Approximate values from a learned model

[ML-r2SCAN] CaU2B6(113) (P-4m2, No. 115): surface energy σ = 1.92 J/m^2
[ML-r²SCAN+rVV10] Ti2W8Se13S16 (P-1): E_form = -0.75 eV per atom